- amorphous B77Ti23 oxide: ML-r2SCAN+rVV10 (remark: a learned potential made the glass) formation energy -2.7 eV/atom
- SrBiO2I (space group Cmcm, #63): ML-r²SCAN static dielectric constant 13
- ordered Ti0.75Zr0.25O2 (space group I-42m, #121), O vacancy, in the growth regime where the defect forms most readily: ML-r2SCAN with HSE06 band edges (remark: further charges may be stable) formation energy with Fermi level in mid gap -1.7 eV
- MgV2Se3 (space group P63/mmc, #194), Cd incorporated on the Mg sublattice: ML-HSE06 (remark: further charges may be stable) transition level above valence band (+1/0) 0.0 eV
- CaZnF6 (space group P2/m, #10): ML-r²SCAN (remark: without LO-TO splitting) highest zone-center phonon 592 cm⁻¹
- Rh4GeC4 (space group P21/m, #11): ML-PBEsol estimated band gap 0.0 eV
- ordered AlP0.125As0.875 (space group F-43m, #216), Al vacancy hopping, ion charge: 3, path: the easiest: ML-r2SCAN on a learned potential's paths migration barrier 1.9 eV
- NaMgBr3 (space group Pnma, #62): ML-HSE06 electronic permittivity 3.2
- LiZn2AlS4 (space group Pmn21, #31), for T = 300 K: ML-r²SCAN isotopically pure lattice thermal conductivity 13 W/(m K)
- a-Te0.66Si0.18S0.16: ML-r2SCAN+rVV10 (remark: a learned potential made the glass) Young's modulus 17 GPa
- Ca2Sr2HfGe3O12 (space group I41/acd, #142): ML-r²SCAN bulk modulus 132 GPa
- RbNbN2(001) surface (space group Pbca, #61), from the bulk band edges: ML-r²SCAN ionization energy 3.8 eV